At the ML-HSE06 on a learned potential's paths level, beryllium interstitial migration in beryllium diphosphide [C2/c] (ion charge: 2, path: the easiest) shows a barrier height for migration of 0.54 eV.